Estimates only: a machine-learned model predicted what each named method would give, and no value below is a calculation or measurement. Some random noise has been added.

Checked the estimated HSE06 interstitial detachment energy (cost of moving the added interstitial far from the cluster, all species neutral) for interstitial Cr added to the P4V cluster in Si (Fd-3m) and got 2.36 eV.
For the neutral binding energy (referenced to the two isolated neutral defects, positive if pairing is favoured) of Ag at a site normally held by Si paired with the Re-on-Si substitution at nearest-neighbour distance in silicon, estimated HSE06 yields 0.6 eV.
For the Na_Si substitutional defect adjacent to a single Ta atom replacing Si in SiGe, estimated HSE06 gives the association energy (energy released on pairing, with all species neutral) as 1.4 eV.
Within the estimated HSE06 approximation, the defect-pair binding energy (all species neutral, positive for attraction) for the nearest-neighbour pair of Ga on the Si sublattice and a single Ga atom replacing Si in SiGe, ordered as zinc blende (the real alloy is random) takes the value about 0.5 eV.
For the binding energy (energy released when two neutral defects form a neutral pair) for the Ru interstitial in the first coordination shell of the Be_Ge substitutional defect in SiGe, ordered as zinc blende (the real alloy is random), the estimated HSE06 value is 2.0 eV.
Estimated HSE06 incremental binding energy (separate cluster and interstitial minus the combined complex, all neutral) for a vacancy with two P on neighbouring lattice sites in germanium after capturing one Au atom in an interstitial position: about 4.48 eV.
Result for a vacant site bordered by two Se and one Bi in substitutional positions in Si, estimated HSE06 level, full dissociation energy (cost of separating the cluster into a vacancy and individual dopants, all neutral): about 7.3 eV.
Entry for one Mg atom in place of a host Ge atom and a single Hf interstitial side by side in Ge (Fd-3m): estimated HSE06 pair stabilization energy (energy saved by combining two neutral defects into a neutral complex) = 2.21 eV.
